monolayer Bi2Se3 on Ru(10-11) by ML-r2SCAN+rVV10 → work per unit area to rigidly separate the interface 4.14 J m⁻²